# Surrogate-model predictions (not calculations)

With ML-r2SCAN meta-GGA, we obtain for crystalline PtRu on amorphous HfSiO4 (remark: a learned potential made the glass) an ideal work of separation with unrelaxed surfaces of 0.85 J/m2.
Calculations on a Sc3W/ZrO2 gate stack with ML-r2SCAN meta-GGA (remark: a learned potential made the glass) yield an ideal work of separation with unrelaxed surfaces of 4.63 J/m2.
With ML-r2SCAN meta-GGA, we obtain for a WN/HfO2 gate stack (remark: a learned potential made the glass) an ideal work of separation with unrelaxed surfaces of 2.40 J/m2.
Calculations on a Be3Mo/HfSiO4 gate stack with ML-r2SCAN meta-GGA (remark: a learned potential made the glass) yield an ideal work of separation with unrelaxed surfaces of 2.27 J/m2.
With ML-r2SCAN meta-GGA, we obtain for crystalline CuYN2 on amorphous HfO2 with 2 O/nm² between them (remark: a learned potential made the glass) an ideal work of separation with unrelaxed surfaces of 3.15 J/m2.
Calculations on Ru3Ta on amorphous HfO2 with 7 O/nm² between them with ML-r2SCAN meta-GGA (remark: a learned potential made the glass) yield an ideal work of separation with unrelaxed surfaces of 2.70 J/m2.
Calculations on an Ir3W/HfO2 gate stack, with 7 O/nm² at the interface with ML-r2SCAN meta-GGA (remark: a learned potential made the glass) yield an ideal work of separation with unrelaxed surfaces of 2.38 J/m2.
With ML-r2SCAN meta-GGA, we obtain for a Bi3Ir/Al2O3 gate stack (remark: a learned potential made the glass) an ideal work of separation with unrelaxed surfaces of 0.16 J/m2.
With ML-r2SCAN meta-GGA, we obtain for a largely disordered ReCa/ZrO2 gate stack (remark: a learned potential made the glass) an ideal work of separation with unrelaxed surfaces of 4.08 J/m2.
With ML-r2SCAN meta-GGA, we obtain for Mo3Ti on amorphous Al2O3 with 4.5 O/nm² between them (remark: a learned potential made the glass) an ideal work of separation with unrelaxed surfaces of 2.30 J/m2.
Calculations on crystalline RuTa on amorphous ZrO2 with 7 O/nm² between them with ML-r2SCAN meta-GGA (remark: a learned potential made the glass) yield an ideal work of separation with unrelaxed surfaces of 3.01 J/m2.
Calculations on a Ti3Zr/HfSiO4 gate stack with ML-r2SCAN meta-GGA (remark: a learned potential made the glass) yield an ideal work of separation with unrelaxed surfaces of 3.21 J/m2.